Surrogate-model predictions

Task: estimate the ML-r2SCAN+rVV10 result for CsCl-type NdZn(110) on top of cubic TiRu(111).
Answer: work of separation 3.49 J m⁻²